Estimated by a model fitted to DFT

| compound | symmetry | system | theory | remark | result |
|---|---|---|---|---|---|
| β-Ga2O3 | - | C in place of one O atom paired with a N interstitial | estimated HSE06 | shallow levels aren't counted | transition level above valence band (+3/+1) 2.57 eV |
| α-Al2O3 | - | W(Al) diffusing via V(Al) with charge -2 | surrogate r2SCAN | - | migration barrier 2.97 eV |
| GaN | P63mc | Cu on interstitial sites in charge state +2, wurtzite | ML-estimated r2SCAN | - | activation energy for migration 0.89 eV |
| 4H-SiC | No. 186 | defect pair of vanadium replacing Si and Au replacing Si | ML-predicted HSE06 hybrid DFT | shallow levels aren't counted | transition level above valence band (+1/0) 0.36 eV |
| rutile SnO2 | - | nearest-neighbor pair of Ta substituting for Sn and a Ba atom occupying a Sn site | ML-predicted HSE06 | shallow levels aren't counted | transition level below conduction band (+1/0) 2.14 eV |
| monoclinic ZrO2 | - | S_O substitutional defect next to the Hf_Zr substitutional defect | estimated HSE06 | - | complex binding energy, Hf_Zr(0) + S_O(+4) → Hf_Zr–S_O(+4) -0.01 eV |
| zinc-blende GaAs | - | Se_As substitution paired with an extra, interstitial Mn atom | ML-estimated HSE06 | shallow levels aren't counted | thermodynamic +1/0 level above the valence band 1.25 eV |
| InGaZnO4 | P2/m | one Ti atom in place of a host Ga atom next to Hf occupying one In site, an ordered alloy | ML-HSE06 | - | binding energy when E_F lies at the valence band's top -0.12 eV |
| orthorhombic Si2N2O | - | 1NN complex of a vacancy left by a missing N atom with La at a site normally held by Si | ML-HSE06 | - | Fermi-level-dependent binding energy at the conduction band's bottom 0.45 eV |
| C | Fd-3m | Se at a site normally held by C paired with the Cr interstitial at nearest-neighbour distance | ML-estimated HSE06 | shallow levels aren't counted | ε(+1/0) referenced to the valence band edge 3.41 eV |
| HfO2 | Pca21 | K interstitial directly beside substitutional C on the O site | estimated HSE06 | - | complex binding energy for total charge +1 0.52 eV |
| diamond-cubic Ge | Fd-3m | Ga_Ge substitutional defect directly beside a single C interstitial | estimated HSE06 | shallow levels aren't counted | location of ε(0/-1) above the valence band edge 0.49 eV |
| silicon | - | nearest-neighbour pair of interstitial K and an interstitial N atom | ML-estimated HSE06 | shallow levels aren't counted | +1/0 level, VBM-referenced 0.31 eV |
| w-AlN | - | iron at an aluminum site next to an Y_Al substitution | ML-predicted HSE06 | - | binding energy (positive if they attract) (Fe_Al(-1) + Y_Al(0) → Fe_Al–Y_Al(-1)) 0.17 eV |
| rhombohedral LaAlO3 | - | extra Co atom between lattice sites and the P-on-La substitution side by side | ML-estimated HSE06 | shallow levels aren't counted | transition level above valence band (-1/-2) 4.31 eV |
| MgO | Fm-3m | Nb substituting Mg and migrating via a Mg vacancy, q = +1, rock-salt | ML-r2SCAN | - | migration energy 3.57 eV |
| fluorite CeO2 | - | complex of the Ni-on-Ce substitution and the Ba_Ce substitutional defect at nearest-neighbour separation | ML-predicted HSE06 | - | binding energy of the pair in charge state -4 0 eV |
| zincite (ZnO) | - | nearest-neighbour configuration of a single Sr atom replacing Zn and one Zn atom in place of a host O atom | surrogate HSE06 | - | energy released by the reaction Sr_Zn(0) + Zn_O(+1) → Sr_Zn–Zn_O(+1) 0.47 eV |
| rutile TiO2 | P42/mnm | N interstitial directly beside a single F interstitial | surrogate HSE06 | - | energy released by the reaction F_i(-1) + N_i(+2) → F_i–N_i(+1) 0.42 eV |
| cubic Sc2O3 | Ia-3 | complex of Ca substituting for Sc and Sn on the Sc site | ML-estimated HSE06 | - | binding energy with pair and constituents neutral 4.58 eV |
| HfZrO4 | Pc | P_O substitutional defect as a nearest neighbour of an extra Fe atom between lattice sites, an ordered alloy | ML-HSE06 | - | binding energy for P_O(-1) + Fe_i(-2) → P_O–Fe_i(-3) 0.4 eV |
| zinc-blende CdTe | - | complex of chlorine in place of one tellurium atom and substitutional copper on the cadmium sublattice | ML-estimated HSE06 | - | reaction energy gain for Cl_Te(+1) + Cu_Cd(-1) → Cl_Te–Cu_Cd(0) 0.51 eV |